Estimates, from a fitted model

For each compound: ML-estimated modulus of compression [GPa]; ML-estimated thermal conductivity κ [W/(m K)]; ML-estimated Debye temperature Θ_D [K]
Na2ZnC2O6 = 64, 1.84, 440
Hf0.27Al0.73N1.15 (Fm-3m, No. 225) = 210, 8.0, 650
Ir0.33Rh0.67 = 300, 145, 460
AsNO = 39, 11.8, 340
CaCd6 = 49, 42.3, 220
Sr4MgMn2O12 = 100, 1.88, 420
Co0.96Ni0.04S = 100, 7.1, 390
V2.8As1.2H4NBrO6 = 57, 2.70, 370
Zn(OLi)2 = 90, 7.8, 580
MgSb2Se4 = 31, 1.00, 190
MgCrO2 (R-3m, No. 166) = 150, 8.5, 650
B12Mo = 240, 46.4, 1100
Sc2CuTe4 = 51, 1.44, 190
SrH4MoO6 = 38, 1.59, 330
Hf2AlN = 180, 30.9, 420
SSeZr2 = 120, 11.4, 330